Machine-learning estimates, not calculations

## monoclinic HfO2 (P21/c), Ag on Hf's site next to W on Hf's site
surrogate HSE06 hybrid DFT results
pair binding energy (Ag_Hf^{3-} + W_Hf^{2+} -> (Ag_Hf–W_Hf)^{-}, positive = bound): 1.75 eV

## SiC (F-43m, #216), vacancy-assisted diffusion of substitutional N on C sites, 3C, doubly negative
estimated r2SCAN meta-GGA results
migration barrier: 3.77 eV